According to ML-r²SCAN, a (10-10)-oriented surface of hexagonal SrPdSc2O6 (space group P63/mcm) (from the bulk band edges) has an ionisation energy of 5.27 eV.